{"formula": "scandium manganese iron boride Sc3Mn6Fe16B14", "sg": "P6/mmm", "xc": "ML-r2SCAN", "predicted electronic band gap [eV]": 0.00}
{"formula": "H14C12N3O7", "sg": "P21/c", "xc": "ML-r2SCAN+rVV10", "remark": "without LO-TO splitting", "highest Γ-point phonon frequency [cm-1]": 3576}
{"formula": "P42/mnm RuO2(100) on R3m BaTiO3(11-20), fit 2", "xc": "ML-r2SCAN+rVV10", "remark": "this method failed a lab check", "work of separation [J/m^2]": 1.62}
{"formula": "Ba2CaTeO6", "sg": "P21/c", "case": "Te on Ca's site", "xc": "ML-r2SCAN with HSE06 band edges", "remark": "further charges may be stable", "(+1/0) thermodynamic transition level above the valence band edge [eV]": 3.33}
{"formula": "intermetallic Y6AgAu5", "sg": "Cmmm", "xc": "ML-r2SCAN", "Drude plasma frequency [eV]": 4.63}
{"formula": "ScCoB", "sg": "Fmmm", "case": "(001) surface", "xc": "ML-r2SCAN", "WF [eV]": 3.71}
{"formula": "W3Zr/a-ZrO2 interface, with 2 O/nm² at the interface", "xc": "ML-r2SCAN", "remark": "a learned potential made the glass; this method failed a lab check", "WF_eff [eV]": 3.85}
{"formula": "FeRh2O4", "sg": "I41/amd", "xc": "ML-r2SCAN+U", "remark": "without LO-TO splitting", "highest Γ-point phonon frequency [cm-1]": 618}
{"formula": "copper nickel sulfide CuNi7S16", "sg": "P2_1/m", "xc": "ML-r2SCAN", "G-modulus [GPa]": 53}
{"formula": "hexagonal ruthenium(0001) on orthorhombic cesium peroxide (011)", "xc": "ML-r2SCAN+rVV10", "remark": "this method failed a lab check", "work of separation [J/m^2]": 0.57}
{"formula": "P63/mmc Sr(0001) on Pnnm OsP2(101)", "xc": "ML-r2SCAN+rVV10", "remark": "this method failed a lab check", "work of separation [J/m^2]": 2.46}
{"formula": "PtO2N2", "sg": "R-3m", "case": "H_i center", "xc": "ML-DD-RSH-CAM", "remark": "further charges may be stable", "(0/−1) thermodynamic transition level above the valence band edge [eV]": 3.56}
{"formula": "SnZrSiO6", "sg": "Cmce", "xc": "ML-r2SCAN", "remark": "without LO-TO splitting", "highest Γ-point phonon frequency [cm-1]": 887}
{"formula": "glassy Hf27.1Si6.8Zr1.8O50.2N14.1", "xc": "ML-r2SCAN+rVV10", "remark": "a learned potential made the glass", "density [g/cm³]": 8.27}
{"formula": "In7LiSi8Se8", "sg": "P2_1/m", "xc": "ML-HSE06 with spin-orbit coupling where it matters, averaged at 300 K, over all directions", "average effective mass of holes with the HSE06 hybrid functional [mₑ]": 0.42}
{"formula": "thallium scandium oxide TlScO3", "sg": "R3m", "xc": "ML-HSE06", "high-frequency dielectric constant ε∞": 4.87}